At the ML-r2SCAN+rVV10 level, the tetragonal dibarium silicate (110) surface in I4̄2d, No. 122 shows an ionization potential of 4.76 eV.
At the ML-DFT-r2SCAN level, the rhombohedral Pt₇Sc₁₄Zr₇Li₄O₄₅ (112̄3) surface in R3̄, No. 148 shows an ionization potential of 4.82 eV.
At the ML-r2SCAN+rVV10 level, the rhombohedral Rb₆TeI₄ (112̄0) surface in R3m, No. 160 shows an ionization potential of 3.59 eV.
According to ML-DFT-r2SCAN, the triclinic Hf₃La₄O₁₂ (101̄) surface in P1̄, No. 2 has an ionization potential of 5.43 eV.